Task: estimate the ML-HSE06 result for the (010) surface of K3GeO3(NNa2) (space group P-1) (from the bulk band edges).
Answer: VBM depth below vacuum 2.63 eV

Task: estimate the ML-HSE06 result for the (001) surface of Sb3AsTe6 (space group P21/m) (from the bulk band edges).
Answer: VBM depth below vacuum 4.73 eV

Task: estimate the ML-r2SCAN result for the (0001) surface of Mg2ScHo3S8 (space group R-3m) (from the bulk band edges) (remark: 4f levels left out).
Answer: VBM depth below vacuum 5.51 eV

Task: estimate the ML-r2SCAN result for a HfSe2S4N6O11(312) slab (space group P4/mmm) (from the bulk band edges).
Answer: VBM depth below vacuum 7.06 eV

Task: estimate the ML-HSE06 result for the (100) surface of WO3 (space group Pnma) (from the bulk band edges).
Answer: VBM depth below vacuum 9.46 eV

Q: What does ML-HSE06 give for an AcYTl2S4(31-1) slab (space group P2/m) (from the bulk band edges)?
A: The VBM depth below vacuum is 4.61 eV.

Q: What does ML-HSE06 give for a C38H30Ge2O2Pt(100) slab (space group P-1) (from the bulk band edges)?
A: The VBM depth below vacuum is 5.61 eV.

Q: What does ML-HSE06 give for a Pd3CaRa2O6(100) slab (space group Fmmm) (from the bulk band edges)?
A: The VBM depth below vacuum is 3.85 eV.

Q: What does ML-HSE06 give for a WTm6O12(10-11) slab (space group R-3) (from the bulk band edges) (remark: 4f levels left out)?
A: The VBM depth below vacuum is 7.34 eV.

Q: What does ML-r2SCAN+rVV10 give for the (103) surface of KCaSb (space group P4/nmm) (from the bulk band edges)?
A: The VBM depth below vacuum is 3.50 eV.

Q: What does ML-HSE06 give for an AlGaAs2(116) slab (space group I-42d) (from the bulk band edges)?
A: The VBM depth below vacuum is 5.52 eV.

Q: What does ML-r2SCAN give for an AlLaBa3GeO8(010) slab (space group Pc) (from the bulk band edges)?
A: The VBM depth below vacuum is 5.11 eV.

Task: estimate the ML-r2SCAN+rVV10 result for a Ho2Se3(100) slab (space group C2/m) (from the bulk band edges) (remark: 4f levels left out).
Answer: VBM depth below vacuum 5.67 eV

Q: What does ML-HSE06 give for a Cu2CaS2(110) slab (space group P2_13) (from the bulk band edges)?
A: The VBM depth below vacuum is 5.21 eV.

Task: estimate the ML-r2SCAN+rVV10 result for an O8H10K2N2Zn(100) slab (space group C2/c) (from the bulk band edges).
Answer: VBM depth below vacuum 4.99 eV

Q: What does ML-HSE06 give for a SiNiPCN5(20-21) slab (space group P6_322) (from the bulk band edges)?
A: The VBM depth below vacuum is 6.96 eV.